Surrogate-model predictions

| crystal | space group | system | functional | remark | result |
|---|---|---|---|---|---|
| alpha-Al2O3 | R-3c | vacancy of Al next to a vacancy of Al | ML-estimated HSE06 | - | Fermi-level-dependent binding energy at mid-gap -2.18 eV |
| wurtzite GaN | - | complex of iron in place of one gallium atom and molybdenum replacing a gallium atom | ML-predicted HSE06 | - | stabilization energy of the pair in Fe_Ga(0) + Mo_Ga(+2) → Fe_Ga–Mo_Ga(+2) 0.19 eV |
| CuAu-I ordered InGaAs2 | P-4m2 | extra, interstitial chromium atom beside a C_In substitution, an ordered alloy | estimated HSE06 | shallow levels aren't counted | E(+1/0) − E_VBM 0.56 eV |
| C | Fd-3m | +1 state of W(i), diamond-cubic | ML-estimated r2SCAN | - | migration barrier 2.8 eV |
| hexagonal La2O3 | - | nearest-neighbour configuration of substitutional C on the La site and a single Cu interstitial | ML-estimated HSE06 | - | binding energy evaluated at mid-gap 1.03 eV |
| wurtzite AlN | P63mc | Ca_Al-Li_i pair | ML-estimated HSE06 | shallow levels aren't counted | energy of the +2/+1 transition above the valence band top 0.04 eV |
| β-Si3N4 | P63/m | substitutional Cd on the Si sublattice next to an In atom occupying a Si site | estimated HSE06 | shallow levels aren't counted | transition level above valence band (-1/-2) 1.47 eV |
| monoclinic HfO2 | - | P on O's site next to interstitial Be | estimated HSE06 | - | neutral-state association energy 2.4 eV |